Rough figures, taken from calculations and perturbed at random.

In the approximate r2SCAN description of Mo in Pd at 500 K, the grain boundary segregation free energy is -0.27 eV.
Within the approximate r2SCAN approximation, the E_seg per defect for a (31-40) ruthenium grain boundary with carbon in interstice 2 and the host atoms removed from the spacious site and the compressed site takes the value -1.76 eV.
Entry for zinc-vacancy-assisted migration of zinc-site cadmium in wurtzite ZnO (P63mc, No. 186, q=-2): approximate HSE06 maximum E_saddle among steps that move the dopant = 0.10 eV.
In the case of the gallium impurity occupying germanium site 4 in plane 4, surrounded by 2 Ge and 2 Si, at an amorphous Ti0.50(Si,Ge)0.50 contact on Si0.5Ge0.5 (sample 1), the ΔΦ_Bn from approximate HSE06+SOC is about 0.9 eV.
Approximate HSE06 predicts the 3D migration barrier for migration of the hafnium interstitial in anatase TiO2 (I41/amd, No. 141, q=+4) to be 2.15 eV.
As for P63mc GaN(10-10) on P2/c ScNbO4(010), the valence band lineup (film measured from the substrate) with approximate r2SCAN+rVV10 with HSE06 band edges comes out at about 1.91 eV.
Density functional theory with approximate PBE0 puts the E_b for Ge_Si^× + Cu_i′ → (Ge_Si–Cu_i)′ (positive if bound) for the copper-germanium pair (Cu_i–Ge_Si) in alpha-quartz SiO2 (remark: the host may rearrange around Ge_Si–Cu_i(-1); the host may rearrange around Cu_i(-1)) at about 2.2 eV.
For W Σ5(100) twist GB + N_i (site 2), the E_seg per defect expected from approximate r2SCAN (Ansatz, on a learned potential's structure, coarse mesh) is -3.5 eV.
Approximate HSE06 | Si on Ga's site next to Te on P's site in zinc-blende GaP (F-43m) | E_b for neutral defects (positive if bound) | about 0.8 eV
